# Learned estimates of DFT results for possibly hypothetical materials

We ran ML-HSE06+D3 on ordered Ba$_{0.5}$Ca$_{0.5}$Te (I$\bar{4}$2d) and found that its predicted band gap is 2.8 eV.
When ZnNaK$_{2}$B$_{5}$O$_{10}$ (C2/c) is calculated with ML-r2SCAN, the predicted band gap is 5.0 eV.